Estimates, from a fitted model

For each compound: ML-estimated melting point T_m [K]; ML-estimated incompressibility [GPa]; ML-estimated linear thermal expansion coefficient [10⁻⁶/K]; ML-estimated formation enthalpy [eV/atom]; ML-estimated volume per atom [Å³/atom]
Gd2SiBr2 is 1400 30 18 -1.6 29.2
PrB2 is 2200 140 7.8 -0.56 13.35
CuGaF4 is 920 58 13 -2.4 12.53
Na2FeSb2F15 is 710 27 20 -2.6 14.89
La2K2As2S9 is 1100 25 21 -1.3 26.3
AsCl3O is 290 9 29 -0.8 24.6
MgK2Ge5O12 (Ia-3d) is 1400 90 9 -2.2 13.23
RuRb (Pm-3m) is 760 19 30 0.44 36.0